Machine-learning estimates, not calculations

When the titanium disilicide (001) [Cmcm]/cubic Cu$_3$Au(110) interface is calculated with surrogate r2SCAN+rVV10, the work of separation is 2.8 J/m2. When the fluorite-type PtIn$_2$(111)/hexagonal NbAu$_2$(11-20) interface is calculated with surrogate r2SCAN+rVV10, the work of separation is 2.4 J/m2. When the cubic iridium(111)/orthorhombic tantalum(V) nitride (110) interface is calculated with surrogate r2SCAN+rVV10 (remark: this method failed a lab check: work of separation), the work of separation is 2.2 J/m2. When the orthorhombic potassium trisulfide (100)/orthorhombic antiperovskite Sr$_3$SiO(001) interface is calculated with surrogate r2SCAN+rVV10, the work of separation is 1.6 J/m2. We ran surrogate r2SCAN+rVV10 on the tetragonal tantalum dioxide (100)/orthorhombic scandium aluminate (100) interface (remark: this method failed a lab check: work of separation) and found that its work of separation is 2.2 J/m2. When the cubic FeNi$_3$(111)/L12 NbRh$_3$(111) interface is calculated with surrogate r2SCAN+rVV10, the work of separation is 4.6 J/m2. We ran surrogate r2SCAN+rVV10 on the CsCl-type SmRh(110)/orthorhombic iron diselenide (101) interface (remark: this method failed a lab check: work of separation) and found that its work of separation is 2.1 J/m2. When the fcc silver(110)/rhombohedral nickel subsulfide (10-11) interface is calculated with surrogate r2SCAN+rVV10, the work of separation is 1.4 J/m2.